orthorhombic Sc2WO6 in P2_12_12_1, No. 19 was studied in ML-DFT-r2SCAN, where its bulk elastic modulus equals 167 GPa.